Predictions of a model fitted to DFT for known or invented materials:

Crystal; Space group; Functional; Result
orthorhombic InCa₃As₃; Pnma, no. 62; ML-r2SCAN+rVV10; highest Γ-point LO phonon wavenumber 256 cm⁻¹
triclinic Bi₈Cu₄K₃Cs₉S₂₀; P1̄, no. 2; ML-r2SCAN+rVV10; vibrational free energy at 100 K 15.4 meV/atom